# Output of a DFT surrogate for possibly hypothetical materials (not calculations)

Task: estimate the ML-r²SCAN with hybrid band edges result for amorphous Nd0.6Ta0.4O1.16N0.5 on 4H-SiC (remark: a learned potential made the glass; this method failed a lab check; 4f levels left out).
Answer: conduction band offset (insulator relative to the semiconductor) -0.10 eV

Q: What does ML-r²SCAN with hybrid band edges give for amorphous Sc2Ti2O7 on monolayer MoS2 (remark: a learned potential made the glass; this method failed a lab check)?
A: The conduction band offset (insulator relative to the semiconductor) is 1.30 eV.

Q: What does ML-r²SCAN with hybrid band edges give for a-Sn0.8B0.2O1.38P0.35 on top of GaN (remark: a learned potential made the glass; this method failed a lab check)?
A: The conduction band offset (insulator relative to the semiconductor) is 1.24 eV.

Q: What does ML-r²SCAN with hybrid band edges give for a-Zn0.7Dy0.3O1.15 on top of monolayer WS2 (remark: a learned potential made the glass; this method failed a lab check; 4f levels left out)?
A: The conduction band offset (insulator relative to the semiconductor) is 1.04 eV.